crystal  functional  remark  ΔE_form [eV per atom]
AlTiYOxNy glass (Al:Ti:Y = 56:33:11, O:N = 94:6)  ML-r²SCAN  a learned potential made the glass  -3.03
As60Ge5Se35 glass  ML-r2SCAN+D3  a learned potential made the glass  0.03
Ge4N19S70Se7 glass  ML-r2SCAN+D3  a learned potential made the glass  -0.15
Si0.48La0.3Y0.14Al0.08O1.74 glass  ML-r²SCAN  a learned potential made the glass  -3.34
amorphous Sc47Ti40Mg13 oxide  ML-r²SCAN  a learned potential made the glass  -3.15
As31S21Sb14Se26Si8 glass  ML-r2SCAN+D3  a learned potential made the glass  -0.16
amorphous Al68Te32 oxynitride with 24% N  ML-r²SCAN  a learned potential made the glass  -2.13
amorphous Si65Al32Mg3 oxide  ML-r²SCAN  a learned potential made the glass  -2.96
Ge21Si17Te62 glass  ML-r2SCAN+D3  a learned potential made the glass  0.05
SiTiMgYOxNy glass (Si:Ti:Mg:Y = 52:25:12:11, O:N = 65:35)  ML-r²SCAN  a learned potential made the glass  -2.37
Al0.39Ta0.26Sr0.22Si0.13O1.715 glass  ML-r²SCAN  a learned potential made the glass  -3.14
Si0.5La0.21Al0.2Sc0.09O1.75 glass  ML-r²SCAN  a learned potential made the glass  -3.22